ML estimates for possibly hypothetical materials (not simulated directly)

1. tetragonal cadmium germanium diphosphide in I-42d, no. 122, In substitutional on Cd: ML-DFT-HSE06 (remark: further charges may be stable) (+1/0) CTL above the VBM 1.66 eV
2. cubic zirconium oxide sulfide in P2_13, no. 198, Nb substitutional on Zr: ML-DFT-HSE06 (remark: further charges may be stable) (+1/0) CTL above the VBM 2.10 eV
3. Na3AlF6 in R-3, F vacancy: ML-DFT-HSE06 (remark: further charges may be stable) (+1/0) CTL above the VBM 7.38 eV
4. monoclinic Sr2HoNbO6 in P2_1/c, no. 14, H substitutional on O: ML-DFT-HSE06 (remark: further charges may be stable; 4f levels left out) (+1/0) CTL above the VBM 4.26 eV
5. monoclinic Zn2Si2As3P in C2, no. 5, As-site vacancy: ML-DD-RSH-CAM (remark: further charges may be stable) (+1/0) CTL above the VBM 0.64 eV
6. tetragonal CsTaWN4 in I-4, no. 82, N-site vacancy: ML-DFT-HSE06 (remark: further charges may be stable) (+1/0) CTL above the VBM 2.30 eV
7. cubic MgCd3O4 in P-43m, no. 215, Dy substitutional on Cd: ML-r²SCAN with HSE06 band edges (remark: further charges may be stable; 4f levels left out) (+1/0) CTL above the VBM 1.77 eV
8. monoclinic Zn2V2Se7 in C2/c, no. 15, native Se interstitial: ML-r²SCAN with HSE06 band edges (remark: further charges may be stable) (+1/0) CTL above the VBM 0.35 eV
9. cubic RbAgTe in P2_13, no. 198, native Rb interstitial: ML-DFT-HSE06 (remark: further charges may be stable) (+1/0) CTL above the VBM 1.72 eV
10. YP5O14 in C2/c, S on O's site: ML-DFT-HSE06 (remark: further charges may be stable) (+1/0) CTL above the VBM 1.62 eV
11. Ni2V2O7 in P21/c, interstitial Ni: ML-r²SCAN with HSE06 band edges (remark: further charges may be stable) (+1/0) CTL above the VBM 3.00 eV
12. cubic In3GaP4 in P-43m, no. 215, native P interstitial: ML-DFT-HSE06 (remark: further charges may be stable) (+1/0) CTL above the VBM 1.02 eV
13. monoclinic CdC4N2H4Br2 in C2/m, no. 12, H-site vacancy: ML-r²SCAN+rVV10 with HSE06 band edges (remark: further charges may be stable) (+1/0) CTL above the VBM 2.26 eV
14. monoclinic Sr3Si2As4 in C2/c, no. 15, Te substitutional on As: ML-DFT-HSE06 (remark: further charges may be stable) (+1/0) CTL above the VBM 1.47 eV
15. trigonal SrCu2GeS4 in P3_121, no. 152, As substitutional on Ge: ML-r²SCAN with HSE06 band edges (remark: further charges may be stable) (+1/0) CTL above the VBM 1.22 eV
16. monoclinic CsKPoH2 in C2/c, no. 15, native Cs interstitial: ML-DFT-HSE06 (remark: further charges may be stable) (+1/0) CTL above the VBM 2.96 eV